Rough figures, taken from calculations and perturbed at random.

The approximate r²SCAN diffusional activation energy for the magnesium–vacancy pair moving on the tantalum sublattice in bcc Ta is 3.51 eV.
System: the gallium–vacancy pair moving on the nickel sublattice in fcc Ni; functional: approximate r²SCAN; diffusional activation energy: 2.07 eV.
In this work, the diffusional activation energy for the gallium–vacancy pair moving on the niobium sublattice in bcc Nb at the approximate r²SCAN level is 3.23 eV.
If approximate r²SCAN is used for the zinc–vacancy pair moving on the silver sublattice in fcc Ag, the resulting diffusional activation energy is about 1.41 eV.
